crystal, space group, case, method, remark, result
orthorhombic HfBa₂S₄ (211) surface, Pbam, from the bulk band edges, ML-HSE06, -, CBM depth below vacuum 2.66 eV
rhombohedral MoNa₂Br₆, R3̄, -, ML-r²SCAN+U+rVV10, -, ab-plane hole mass 2.70 m₀
orthorhombic V₈Mg₁₄OF₅₇, Pbcm, -, ML-r²SCAN+U, -, energy of the next same-spin conduction band above the lowest conduction band 0.01 eV
GaP/In₀.₁₂₅Al₀.₈₇₅As interface (substrate: InP(001)), -, -, ML-HSE06 with spin–orbit coupling, -, predicted band gap of GaP 0.77 eV
trigonal GaKSbH, P3m1, -, ML-r2SCAN, -, me* (∥ ab) 0.067 m₀
HfZr3Si2C2, P3m1, -, ML-r2SCAN, -, average sound speed v_avg 4.31 km/s
orthorhombic Cd₄Se₃S, Pmn2₁, "In incorporated on the Cd sublattice, at the chemical potential limit most favorable to the defect", ML-r²SCAN+rVV10 with HSE06 band edges, further charges may be stable, "defect formation energy ΔHD,q (q = 0, EF = EV) 0.36 eV"
Na2GeS3, C2/m, at 300 K, ML-r²SCAN+rVV10, -, ρc_v 1.64 MJ/(m³ K)